Be2TeSe (I-42d, tetragonal), arsenic-for-selenium substitution; ML-HSE (remark: further charges may be stable); transition level below conduction band (0/-1): 2.42 eV
Co2AsP3 (P2_1, monoclinic), oxygen-for-phosphorus substitution; ML-r2SCAN with HSE06 band edges (remark: further charges may be stable); transition level below conduction band (0/-1): 0.24 eV
Cd2Zn3InGa4As5S5 (Pm, monoclinic), cadmium-site vacancy; ML-r2SCAN+rVV10 with HSE06 band edges (remark: further charges may be stable); transition level below conduction band (0/-1): 1.17 eV
InBO3 (R-3c), N on O's site; ML-r2SCAN with HSE06 band edges (remark: further charges may be stable); transition level below conduction band (0/-1): 1.83 eV
Y3GaS6 (Cmc21), V on Ga's site; ML-r2SCAN with HSE06 band edges (remark: further charges may be stable); transition level below conduction band (0/-1): 0.79 eV
SrS3 (P-421m), N on S's site; ML-HSE (remark: further charges may be stable); transition level below conduction band (0/-1): 0.96 eV
AgZnTaO4 (P21/c), interstitial Ag; ML-DD-RSH-CAM (remark: further charges may be stable); transition level below conduction band (0/-1): 0.72 eV
Rb3RuPSe7 (P-1, triclinic), iodine-for-selenium substitution; ML-r2SCAN+rVV10 with HSE06 band edges (remark: further charges may be stable); transition level below conduction band (0/-1): 0.80 eV
Sc2WO6 (P4_2/mnm, tetragonal), nitrogen-for-oxygen substitution; ML-HSE (remark: further charges may be stable); transition level below conduction band (0/-1): 2.74 eV
boron oxide (Cmc2_1, orthorhombic), tantalum-for-boron substitution; ML-HSE (remark: further charges may be stable); transition level below conduction band (0/-1): 2.43 eV
CuZn2AlS4 (I-42m, tetragonal), aluminum-site vacancy; ML-HSE (remark: further charges may be stable); transition level below conduction band (0/-1): 2.20 eV
AcAlTe3 (Pnma, orthorhombic), tellurium-on-aluminum antisite; ML-r2SCAN+rVV10 with HSE06 band edges (remark: further charges may be stable); transition level below conduction band (0/-1): 0.59 eV
Li8N2Te (I4_1md, tetragonal), gold-for-lithium substitution; ML-r2SCAN with HSE06 band edges (remark: further charges may be stable); transition level below conduction band (0/-1): 0.51 eV
Li2Pt(IO3)6 (P3, trigonal), tellurium-for-oxygen substitution; ML-r2SCAN with HSE06 band edges (remark: further charges may be stable); transition level below conduction band (0/-1): 0.86 eV
copper magnesium tin sulfide (I-42m, tetragonal), lithium-for-magnesium substitution; ML-r2SCAN with HSE06 band edges (remark: further charges may be stable); transition level below conduction band (0/-1): 1.38 eV
CuInSiS4 (I-4), Sn on In's site; ML-DD-RSH-CAM (remark: further charges may be stable); transition level below conduction band (0/-1): 1.02 eV
aluminum monoselenide (C2/m, monoclinic), nitrogen-for-selenium substitution; ML-HSE (remark: further charges may be stable); transition level below conduction band (0/-1): 1.77 eV
CaGa2As2 (R-3m, rhombohedral), germanium-for-arsenic substitution; ML-HSE (remark: further charges may be stable); transition level below conduction band (0/-1): 0.43 eV
Ag4HgGe2S7 (Cc, monoclinic), vanadium-for-germanium substitution; ML-r2SCAN with HSE06 band edges (remark: further charges may be stable); transition level below conduction band (0/-1): 0.48 eV
Th3As4 (Fdd2, orthorhombic), germanium-for-arsenic substitution; ML-HSE (remark: further charges may be stable); transition level below conduction band (0/-1): 0.43 eV
GeIrTe (P21), Cl on Te's site; ML-r2SCAN with HSE06 band edges (remark: further charges may be stable); transition level below conduction band (0/-1): 0.43 eV
V2Se2O9 (P2_1/c, monoclinic), selenium-on-vanadium antisite; ML-r2SCAN with HSE06 band edges (remark: further charges may be stable); transition level below conduction band (0/-1): 0.56 eV
C2H6Se2 (Fdd2, orthorhombic), nickel-for-carbon substitution; ML-HSE (remark: further charges may be stable); transition level below conduction band (0/-1): 1.51 eV
Ta2Ni3S8 (Pbam), As on S's site; ML-r2SCAN with HSE06 band edges (remark: further charges may be stable); transition level below conduction band (0/-1): 0.48 eV
lanthanum oxyfluoride (P4/nmm, tetragonal), manganese-for-lanthanum substitution; ML-r2SCAN with HSE06 band edges (remark: further charges may be stable); transition level below conduction band (0/-1): 3.77 eV
RbYS2 (R-3m, rhombohedral), sulfur-site vacancy; ML-r2SCAN with HSE06 band edges (remark: further charges may be stable); transition level below conduction band (0/-1): 0.01 eV
Cu2ZnSnSeS3 (P1, triclinic), aluminum-for-tin substitution; ML-HSE (remark: further charges may be stable); transition level below conduction band (0/-1): 1.09 eV
tritin tetroxide (P2_1/c, monoclinic), chlorine-for-oxygen substitution; ML-HSE (remark: further charges may be stable); transition level below conduction band (0/-1): 0.13 eV
Sr3BiN (Pm-3m, cubic), carbon-for-bismuth substitution; ML-r2SCAN+rVV10 with HSE06 band edges (remark: further charges may be stable); transition level below conduction band (0/-1): 0.42 eV
Ba2ZnN2 (I4/mmm, tetragonal), zinc-on-nitrogen antisite; ML-r2SCAN with HSE06 band edges (remark: further charges may be stable); transition level below conduction band (0/-1): 0.03 eV
MgCdTeSe (P212121), Cd vacancy; ML-DD-RSH-CAM (remark: further charges may be stable); transition level below conduction band (0/-1): 1.62 eV
Ru2TiSn (Fm-3m, cubic), boron-for-tin substitution; ML-HSE (remark: further charges may be stable); transition level below conduction band (0/-1): 0.64 eV